Throughout this document, values are a machine-learned model's estimates of what the named functional would produce, not calculations or measurements. Some random noise has been added.

Based on ML-predicted r2SCAN+rVV10, the relaxed film-substrate work of separation for the Na (110)/LaAlO$_{3}$ (11$\bar{2}$0) (rhombohedral perovskite type) junction incorporating a sheet density of 1.4e15 Cl atoms per cm² (remark: this method failed a lab check: a work of adhesion's change between two substrates) is estimated at 0.60 J m-2.
This section concerns F on O's site next to interstitial Na in cubic Y2O3 (Ia-3), whose E_bind (neutral defects, energy released on pairing) in ML-predicted HSE is 0.1 eV.
Here the segregation energy per dopant atom for an interface between Pd and Si (001) containing one Ag atom in an interstitial position (remark: an idealized interface) is given by ML-predicted r²SCAN as -2.3 eV.
The predicted binding energy (positive if they attract) (between neutral defects) for the complex formed by interstitial Zr and Ca on a lattice site (Zr_i–Ca_Si) in diamond cubic silicon, using ML-predicted HSE, is 2.28 eV.
With exchange and correlation described by ML-predicted HSE, the binding energy (positive if they attract) (between neutral defects) for vanadium replacing lanthanum next to scandium at an interstitial site in A-La2O3 is about 2.2 eV.
The ML-predicted HSE result for the interstitial detachment energy (cost of moving the added interstitial far from the cluster, all species neutral) of a vacancy decorated with two C on adjacent substitutional sites in silicon-I after capturing interstitial Mn is about 3.9 eV.
If ML-predicted r²SCAN is used for the Zn_Si substitutional defect placed at the Rh$_{3}$Se$_{8}$-on-Si (001) interface (remark: an idealized interface), the resulting best-site segregation energy (interface minus semiconductor interior) is -2.17 eV.
For a system consisting of the defect in α-Ge made by adding B at an interstitial site to a monovacancy with one C substituted in its first shell, the ML-predicted HSE capture energy (drop in energy on adding one neutral interstitial to the neutral cluster) is about 5.42 eV.
The binding energy (positive if they attract) (between neutral defects) that ML-predicted HSE assigns to the complex formed by a Cl dopant on an O site and the Li interstitial in beta-Ga2O3 (C2/m, monoclinic) is -0.5 eV.
At the ML-predicted r²SCAN level, the segregation energy (energy change on moving the dopant from inside the semiconductor to its most stable interface site) for an interface between NbAu$_{2}$ and Si (111) containing Zn on a host lattice site (remark: an idealized interface) is -1.7 eV.
Using ML-predicted HSE, we find that the binding energy E_b for neutral pair from neutral constituents (energy cost of separating the pair) for Cl on O's site next to interstitial Li in wurtzite ZnO (P63mc) is -0.03 eV.
The table lists the ML-predicted HSE complex binding energy (energy cost of separating the pair) for neutral pair from neutral constituents for sodium in an interstitial position adjacent to a tellurium substitutional on arsenic in GaAs as 0.3 eV.
Here the interface segregation energy (lowest-energy interface site minus semiconductor bulk site) for ZrC on Ge (110) with Ga occupying one Ge site at the interface (remark: an idealized interface) is given by ML-predicted r²SCAN as -0.9 eV.
According to ML-predicted HSE, the binding energy for neutral pair from neutral constituents (isolated defects minus complex) for a substitutional Ta impurity at the Ti site adjacent to an interstitial Li atom in anatase TiO2 equals 0.07 eV.
In this work, the relaxed film-substrate work of separation for an interface holding O at 3.1 atoms per nm² between Pd (001) and Sr-terminated SrSnO$_{3}$ (010) (orthorhombic perovskite type) (remark: this method failed a lab check: a work of adhesion's change between two substrates) at the ML-predicted r2SCAN+rVV10 level is about 1.0 J m-2.
The ML-predicted r2SCAN+rVV10 result for the work of adhesion (energy per area to part the interface into relaxed surfaces, leaving the impurity where the energy is lower) of Ba (110)/N-terminated Ti$_{3}$AlN (001) (antiperovskite type) with 1.0e15 atoms/cm² of S between film and substrate (remark: this method has passed no lab check, and failed one on pairs that react) is 1.8 J m-2.
According to ML-predicted r²SCAN, the interfacial work of separation (both surfaces relaxed, impurity retained by the one that binds it more strongly) for Ir (111) on TaN (001) (rock salt structure) with 6.2e14 atoms/cm² of Ti where the two meet (remark: not checked against measurements) equals 2.4 J m-2.
